Estimated by a model fitted to DFT

ML-r2SCAN+rVV10 gives Fm-3m TiC(100) on P63/mmc NiAs(10-10) a separation work of 1.6 J/m².
ML-r2SCAN+rVV10 gives Cmcm InI(001) on C2/c Y2SiO5(20-1) a separation work of 0.9 J/m².
ML-r2SCAN+rVV10 predicts that the Ta₂Se₃(101̄)/La₂O₂Se(0001) interface (remark: this method failed a lab check: work of separation) has a separation work of 0.8 J/m².
ML-r2SCAN+rVV10 gives the PtTe₂(0001)/CsF(110) interface (remark: this method failed a lab check: work of separation) a separation work of 0.2 J/m².
ML-r2SCAN+rVV10 gives In(101) on W5Si3(101) (W5Si3 structure) (remark: this method has passed no lab check, and failed one on pairs that react) an ideal work of separation (W_sep) of 2.3 J/m².
ML-r2SCAN+rVV10 gives the Cu(100)/SiO₂(100) (P4₁2₁2) interface (remark: this method failed a lab check: work of separation) a separation work of 2 J/m².
ML-r2SCAN+rVV10 gives the SrAg₅(0001)/ZrTe₃(001) interface a separation work of 1.1 J/m².
ML-r2SCAN+rVV10 gives Pm-3m LaB6(111) on I4/mmm In(101) a separation work of 1 J/m².
ML-r2SCAN+rVV10 gives Nb(110) on Bi2O3(010) (bismite structure) (remark: this method failed a lab check: a work of adhesion's change between two substrates) an ideal work of separation (W_sep) of 2.1 J/m².
ML-r2SCAN+rVV10 gives the WS₂(0001)/Y₆WO₁₂(112̄0) interface a separation work of 0.4 J/m².
ML-r2SCAN+rVV10 gives the Bi₂Ru₂O₇(111)/Cd₂GeAs₄(100) interface (remark: this method failed a lab check: work of separation) a separation work of 1.2 J/m².
ML-r2SCAN+rVV10 gives the Zr₅Te₄(110)/InGaSb₂(100) [zincblende (110)] interface (remark: this method failed a lab check: work of separation) a separation work of 0.7 J/m².
ML-r2SCAN+rVV10 gives I-4 Ni3P(100) on I4/mcm SrS2(001) (remark: this method failed a lab check: work of separation) a separation work of 2.5 J/m².
ML-r2SCAN+rVV10 predicts that the WTe₂(001)/Pt₂Si₃(0001) interface has a separation work of 0.8 J/m².
ML-r2SCAN+rVV10 predicts that the Ni₃P(110)/SrNiF₆(112̄0) interface (remark: this method failed a lab check: work of separation) has a separation work of 1.6 J/m².
ML-r2SCAN+rVV10 predicts that the RbDyS₂(101̄1)/Ba₃P₁₄(010) interface has a separation work of 0.5 J/m².